Source of all values: a machine-learned model estimating the named method's output, not calculations or measurements. Some random noise has been added.

Going by surrogate DFT-HSE06, the binding energy (positive = bound) for neutral pair from neutral constituents for the complex formed by a Mo atom occupying a Zn lattice site and the vanadium interstitial in zinc blende ZnS should be 2.8 eV.
With surrogate DFT-HSE06, the pair binding energy for neutral defects (> 0 is attractive) for the F(O)-Mo(Al) complex in rhombohedral lanthanum aluminum oxide is 0.6 eV.
For the binding energy of the complex (isolated defects minus complex) for neutral defects for Ba on Al's site next to N on As's site in zinc-blende AlAs (F-43m), the surrogate DFT-HSE06 value is 1.5 eV.
Our surrogate DFT-HSE06 estimate of the pair binding energy for neutral defects (positive = bound) for Te on the O site next to a Pt interstitial (Te_{O}–Pt_{i}) in alpha-Al2O3 (R-3c) is 1.60 eV.
The binding energy Eb for neutral defects (energy released on pairing) for a S vacancy neighboring W-site Sb in 2H-WS₂ (P6₃/mmc), according to surrogate DFT-HSE06, is 1.6 eV.
Q: What is the surrogate DFT-HSE06 Eb (positive means attraction) for neutral pair from neutral constituents for Cr on Sr's site next to Na on Sr's site in tetragonal SrTiO3 (I4/mcm)? A: about 3.02 eV.
The surrogate DFT-HSE06 prediction for the binding energy of the complex (positive = bound) for neutral defects of a P-on-As substitution next to a Cu interstitial defect in zinc-blende BAs is about 0.75 eV.
The surrogate DFT-HSE06 functional places the complex binding energy (neutral pair from neutral constituents, energy released on pairing) for Ag on Ga's site next to Li on Ga's site in zinc-blende GaP (F-43m) at 0.34 eV.
Surrogate DFT-HSE06 Eb (isolated defects minus complex) for neutral defects for F on O's site next to Zn on Al's site in rhombohedral LaAlO3 (R-3c): 4.3 eV.
Here the association energy for neutral pair from neutral constituents (isolated defects minus complex) for a manganese-on-tungsten substitution next to a rhenium-on-tungsten substitution in tungstenite (WS2) (P63/mmc) is given by surrogate DFT-HSE06 as 0.6 eV.
The predicted pairing energy (neutral defects, energy cost of separating the pair) for a vacancy of Zr next to interstitial Pd in monoclinic ZrO2 (P21/c), using surrogate DFT-HSE06, is about 7.6 eV.
We consider $\mathrm{Au_{i}}$–$\mathrm{Nb_{i}}$ in ZnO, for which the surrogate DFT-HSE06 binding energy E$_b$ (neutral pair from neutral constituents, positive means attraction) is 2.07 eV.
This section concerns Sb_Be-Co_i in bromellite (BeO), whose binding energy (positive if they attract) (between neutral defects) in surrogate DFT-HSE06 is about 0.4 eV.
